Surrogate-model predictions

We ran ML-HSE06 on the complex formed by a F atom occupying a C lattice site and interstitial K in 4H-CSi (P6<sub>3</sub>mc) and found that its binding energy (positive if they attract) (F_C(+3) + K_i(+1) → F_C–K_i(+4)) is -1.08 eV.
We ran ML-predicted HSE06 on the complex formed by interstitial C and interstitial H in HfO<sub>2</sub> (Pca2<sub>1</sub>) (remark: shallow levels aren't counted) and found that its transition level above valence band (+5/+3) is 2.84 eV.
We ran ML-estimated HSE06 on N on As's site next to Te on As's site in CuAu-I ordered InGaAs2 (P-4m2) (an ordered alloy) and found that its binding energy (positive if they attract) (between neutral defects) is 0.1 eV.
When the complex formed by a Br atom occupying a Te lattice site and an I atom occupying a Te lattice site in zinc-blende CdTe is calculated with surrogate HSE06 (remark: shallow levels aren't counted), the transition level above valence band (+2/0) is 1.46 eV.
When Zr on Zn's site next to interstitial Na in zinc-blende ZnSe (F-43m) is calculated with ML-predicted HSE06, the binding energy (positive if they attract) (between neutral defects) is 0.23 eV.
We ran ML-HSE06 on the complex formed by an In atom occupying a Si lattice site and interstitial F in HfO<sub>4</sub>Si (I4<sub>1</sub>/amd) and found that its binding energy (positive if they attract) (between neutral defects) is 1.34 eV.
When the complex formed by an Y atom occupying an Al lattice site and interstitial N in sapphire (Al<sub>2</sub>O<sub>3</sub>) is calculated with ML-predicted HSE06 (remark: shallow levels aren't counted), the transition level below conduction band (0/-1) is 4.46 eV.
We ran ML-predicted HSE06 on the complex formed by a Be atom occupying a Ga lattice site and a Se atom occupying a N lattice site in α-GaN and found that its binding energy (positive if they attract) (Fermi level at mid-gap) is 1.24 eV.